Q: What does ML-r2SCAN shifted to the HSE06 gap give for CdSiAsP [Cc]?
A: The real part of the complex refractive index at 589 nm is 3.6.

Task: estimate the ML-r²SCAN result for the Ca-Y-Al compound Ca3YAl8 [R3m].
Answer: C12 31 GPa

Q: What does ML-r²SCAN give for Ca2GaSbN4 [Pmn21]?
A: The energy separation to the next conduction band is 1.5 eV.

Q: What does ML-r²SCAN give for the Sc-Rh-Zn-Ga compound Sc4RhZnGa2 [R-3m]?
A: The imaginary part of the dielectric function at 633 nm is 16.

Q: What does ML-r2SCAN+rVV10 shifted to the HSE06 gap give for RbSnPS4 [P21/m]?
A: The ideal solar cell efficiency for a 0.5 μm thick absorber with direct absorption only is 6 %.

Task: estimate the ML-r2SCAN+rVV10 result for the Sc-Bi compound ScBi3 [C222].
Answer: interband ε2 averaged over 800–2500 nm 53

Q: What does ML-r²SCAN give for ruthenium hafnium antimonide (Ru2HfSb) [P4/mmm]?
A: The root-mean-square Fermi velocity is 4.6 ×10⁵ m/s.

Task: estimate the ML-r2SCAN+rVV10 result for an Er (0001)/CoSi2 (110) junction.
Answer: shortest film–substrate distance 2.6 Å

Task: estimate the ML-r²SCAN result for SrMgV2O7 [C2221].
Answer: Poisson coefficient 0.29

Q: What does ML-r²SCAN give for zirconium rhodium silicide (Zr3Rh4Si4) [Immm]?
A: The energy of the lowest-lying plasmon is 20 eV.

Q: What does ML-r²SCAN give for calcium rhodium beryllium boride (Ca2Rh5BeB2) [P4/mbm]?
A: The interband ε2 averaged over 800–2500 nm is 30.

Task: estimate the ML-r²SCAN result for Sc3Mn2Ni6Ir3Ru2Rh2 [P-1].
Answer: root-mean-square Fermi velocity 2.0 ×10⁵ m/s